compound	theory	valence offset (film less substrate) [eV]
Pnma CaTiO3(010) on Pmc21 ScAlN2(110) [wurtzite (10-10)]	ML-r2SCAN+rVV10 with HSE06 band edges	-1.5
tetragonal barium orthoplumbate (001) deposited on hexagonal KSnAs(10-10)	ML-r2SCAN+rVV10 with HSE06 band edges	-2.7
cubic RuGe(110) deposited on cubic zinc gallate (110), lattice match 2	ML-r2SCAN+rVV10 with HSE06 band edges	3.3
Fm-3m KCl(100) on Pmc21 ScAlN2(010) [wurtzite (10-10)]	ML-r2SCAN+rVV10 with HSE06 band edges	-3.6
tetragonal HgCdTe2(001) [zincblende (100)] deposited on silver arsenate (010) [Pmn21]	ML-r2SCAN+rVV10 with HSE06 band edges	0.9
tetragonal lanthanum oxyfluoride (100) deposited on rhombohedral ScAlCO(01-12)	ML-r2SCAN+rVV10 with HSE06 band edges	-3.7
tetragonal lanthanum oxychloride (001) deposited on rhombohedral yttrium oxyfluoride (0001)	ML-r2SCAN+rVV10 with HSE06 band edges	-0.4
B1 sodium iodide (100) deposited on cubic indium phosphide (100), lattice match 2	ML-r2SCAN+rVV10 with HSE06 band edges	-1.5
tetragonal copper aluminum diselenide (110) deposited on rhombohedral strontium cyanamide (01-12)	ML-r2SCAN+rVV10 with HSE06 band edges	1.7
tetragonal krypton difluoride (101) deposited on trigonal CaMg2Sb2(0001)	ML-r2SCAN+rVV10 with HSE06 band edges	-3.1
B1 potassium iodide (100) deposited on cubic sodium chloride (100)	ML-r2SCAN+rVV10 with HSE06 band edges	1.7
orthorhombic HfGeTe4(010) deposited on cubic zinc gallate (110)	ML-r2SCAN+rVV10 with HSE06 band edges	3.6
cubic gallium antimonide (100) deposited on low-BaSi2O5(100)	ML-r2SCAN+rVV10 with HSE06 band edges	4.4
cubic barium zirconate (100) deposited on rhombohedral SnSb2Te4(0001)	ML-r2SCAN+rVV10 with HSE06 band edges	-1.5
rhombohedral Bi2Te2Se(0001) deposited on cubic boron nitride (100)	ML-r2SCAN+rVV10 with HSE06 band edges	0.9
Fd-3m MgAl2O4(100) on R-3c TeO3(01-12)	ML-r2SCAN+rVV10 with HSE06 band edges	0.3